Estimated by a model fitted to DFT

Q: What does ML-predicted HSE06 give for Be on Ga's site next to interstitial Fe in beta-Ga2O3?
A: The neutral binding energy is 3.57 eV.

Q: What does estimated HSE06 give for a nearest-neighbor pair of an O_i interstitial and a Sr_Al substitution in sapphire (Al2O3)?
A: The binding energy (positive if they attract) (Sr_Al(+1) + O_i(+1) → Sr_Al–O_i(+2)) is 0.99 eV.

Q: What does estimated HSE06 give for As on N's site next to Re on Al's site in wurtzite AlN?
A: The binding energy of the neutral pair is 0.84 eV.

Task: estimate the ML-HSE06 result for the W_Hf substitutional defect with Re substituting for Hf as its nearest neighbour in HfZrO4 [Pc] (an ordered alloy).
Answer: stabilization energy of the pair in Re_Hf(0) + W_Hf(0) → Re_Hf–W_Hf(0) 0.22 eV

Task: estimate the surrogate HSE06 result for an extra, interstitial Cr atom beside S replacing a Si atom in diamond cubic Si [Fd-3m].
Answer: binding energy (Fermi level at mid-gap) 0.9 eV

Q: What does ML-HSE06 give for one Bi atom in place of a host Ge atom and K on the Ge sublattice on neighbouring sites in germanium?
A: The pair binding energy (Bi_Ge(+1) + K_Ge(-3) → Bi_Ge–K_Ge(-2)) is 1.05 eV.

Q: What does surrogate HSE06 give for Zn substituting for Si next to a single Ga atom replacing Si in 4H-SiC?
A: The fixed-charge binding energy for Ga_Si(-1) + Zn_Si(0) → Ga_Si–Zn_Si(-1) is 0.1 eV.

Q: What does ML-HSE06 give for a nearest-neighbor pair of an extra, interstitial lithium atom and a tin atom occupying a gallium site in wurtzite GaN [P63mc]?
A: The pair binding energy for a Fermi level at mid-gap is -0.45 eV.